compound, space group, case, theory, remark, "defect's formation energy in mid-gap, under the growth that favours it [eV]"
In2Ag2Se3S, "C2, monoclinic", point defect H_{i}, "an ML model of the study of a defect (r²SCAN+rVV10, against HSE06's band edges)", further charges may be stable, 1.14